At the ML model of a learned potential level, amorphous antimony-tellurium-selenium (40 at.% Sb, 11 at.% Te and 49 at.% Se) shows a density ρ of 5.32 g/cm3.
At the ML-r²SCAN level, a BaZrF6(110) slab (space group F-43m) shows a specific surface energy of 0.34 J/m².
At the ML-r2SCAN+rVV10 level, LaY2Se4 (space group Pmmn) shows a predicted band-gap energy of 0.00 eV.
At the ML-r²SCAN level, the InAlP2(001)/NbSi2 interface shows an interface energy E_int of 1.31 J/m².